These calculated values have been blurred a little, so none is exact

monoclinic ZrO2 (P21/c), F on O's site next to N on O's site / approximate DFT-HSE06 (remark: F_O–N_O(+5) may not be converged) / (+5/+3) level relative to the valence band maximum 1.81 eV
beta-carborundum, Al at the Si position adjacent to B at the C position / approximate DFT-HSE06 / (−1/−2) level relative to the valence band maximum 2.63 eV
α-quartz germanium(IV) oxide (P3_121), Al at the Ge position adjacent to an O monovacancy / approximate DFT-HSE06 / (+1/0) level relative to the valence band maximum 3.48 eV
alpha-aluminum(III) oxide (R-3c), Si at the Al position adjacent to Zn at the Al position / approximate DFT-HSE06 / (0/−2) level relative to the valence band maximum 7.41 eV
diamond cubic elemental silicon (Fd-3m), substitutional In impurity adjacent to an interstitial O atom / approximate DFT-HSE06 / (+1/0) level relative to the valence band maximum 0.14 eV
wurtzite gallium mononitride, Ca at the Ga position adjacent to a Ga monovacancy / approximate DFT-HSE06 (remark: the host may rearrange around Ca_Ga–v_Ga(0); the host may rearrange around Ca_Ga–v_Ga(-1); Ca_Ga–v_Ga can rearrange into a lower defect) / (0/−1) level relative to the valence band maximum 1.57 eV
α-quartz silicon(IV) oxide (P3_221), Al at the Si position adjacent to N at the O position / approximate DFT-HSE06 / (+1/0) level relative to the valence band maximum 1.59 eV
cubic diamond (carbon), substitutional As impurity adjacent to a substitutional Mg impurity / approximate DFT-HSE06 / (+1/0) level relative to the valence band maximum 2.54 eV
2H-moly disulfide, N at the S position adjacent to a Mo monovacancy / approximate DFT-HSE06 (remark: N_S–v_Mo(-1) can rearrange into a lower defect; N_S–v_Mo can rearrange into a lower defect) / (0/−1) level relative to the valence band maximum -0.27 eV
zinc-blende GaAs (F-43m), C on As's site next to Ga on As's site / approximate DFT-HSE06 / (−1/−2) level relative to the valence band maximum 0.5 eV
MgO (Fm-3m), Al on Mg's site next to N on O's site / approximate DFT-HSE06 / (+1/0) level relative to the valence band maximum 1.82 eV
monoclinic hafnium(IV) oxide (P2_1/c), Si at the Hf position / approximate DFT-HSE06 (remark: some electrons of Si_Hf(-2) may be the host's own) / (−1/−2) level relative to the valence band maximum 5.19 eV
beta-Si3N4 (P63/m), B on Si's site next to B on Si's site / approximate DFT-HSE06 / (−1/−2) level relative to the valence band maximum 2.05 eV
cubic indium monophosphide (F-43m), O at the P position / approximate DFT-HSE06 (remark: at or just beyond a band edge in HSE06) / (0/−1) level relative to the valence band maximum 1.89 eV
zinc-blende SiGe (F-43m), Sb at the Si position adjacent to an interstitial O atom, chemically ordered alloy / approximate DFT-HSE06 / (+1/−1) level relative to the valence band maximum 0.68 eV
wurtzite AlN (P63mc), Zn on Al's site / approximate DFT-HSE06 / (0/−1) level relative to the valence band maximum 0.93 eV